Estimates, from a fitted model

A: Pbcn ErTiNbS6 has an ML-estimated static dielectric constant ε(0) of 31.
A: Ta2CoPS8 has an ML-estimated static dielectric constant ε(0) of 10.
A: Bi2MnMgO6 has an ML-estimated static dielectric constant ε(0) of 39.
A: NaTa0.74Nb0.26O3 has an ML-estimated static dielectric constant ε(0) of 80.
A: Ca2CuSn2O7 has an ML-estimated static dielectric constant ε(0) of 12.